# Output of a DFT surrogate (not simulated directly)

Compound & Method & Remark & Formation energy [eV atom⁻¹] \\
\hline
amorphous Y2O3-SiO2-Al2O3 (molar ratio 32.3:46.2:21.5) & ML-r2SCAN+rVV10 & a learned potential made the glass & -3.4 \\
amorphous N66Ta19Si15 (density 2.473 g/cm³) & ML-r2SCAN+rVV10 & a learned potential made the glass & -1.1 \\
amorphous BaO-B2O3-WO3-CaO (molar ratio 60.9:14.9:13.8:10.3) & ML-r2SCAN+rVV10 & a learned potential made the glass & -3.0 \\
amorphous Si47Hf42Ta11 oxide & ML-r2SCAN+rVV10 & a learned potential made the glass & -3.2 \\
amorphous Zr88La7Si5 oxide & ML-r2SCAN+rVV10 & a learned potential made the glass & -3.7 \\
amorphous Ca0.62Si0.38O0.45N0.62 & ML-r2SCAN+rVV10 & a learned potential made the glass & -2.1 \\
amorphous As37Te37Ge20Sb6 & ML-r2SCAN+rVV10 & a learned potential made the glass & 0.1 \\
amorphous Ge37S33Te30 & ML-r2SCAN+rVV10 & a learned potential made the glass & -0.1 \\
amorphous Al2O3-TiO2-ZrO2-SiO2 (molar ratio 41.8:31.2:18.4:8.5) & ML-r2SCAN+rVV10 & a learned potential made the glass & -3.3 \\
amorphous SiO2-B2O3-SrO (molar ratio 55:17:28.1) & ML-r2SCAN+rVV10 & a learned potential made the glass & -3.0 \\
amorphous Hf62Ba15Mo15Si8 oxide & ML-r2SCAN+rVV10 & a learned potential made the glass & -3.4 \\
amorphous Sb56S44 & ML-r2SCAN+rVV10 & a learned potential made the glass & -0.1 \\
amorphous TiO2-SiO2-HfO2-La2O3 (molar ratio 61.1:18.7:16.6:3.6) & ML-r2SCAN+rVV10 & a learned potential made the glass & -3.4 \\
amorphous P68Fe32 (density 2.487 g/cm³) & ML-r2SCAN+rVV10 & a learned potential made the glass & -0.2 \\
amorphous Al2O3-Sc2O3-La2O3 (26 mol% Sc2O3 and 16 mol% La2O3, balance Al2O3) & ML-r2SCAN+rVV10 & a learned potential made the glass & -3.5 \\
amorphous Co65Fe12P11Hf12 & ML-r2SCAN & a learned potential made the glass & -0.2 \\